Rough figures, taken from calculations and perturbed at random

When the Al_Zr-C_O pair in monoclinic ZrO2 (P21/c) is calculated with approximate HSE06, the +3/+2 level, VBM-referenced is 3.22 eV.

We ran approximate HSE06 on a complex of B replacing a Mg atom and B at a Mg site in MgO (Fm-3m) and found that its ε(0/-1) above the valence band maximum is 6.47 eV.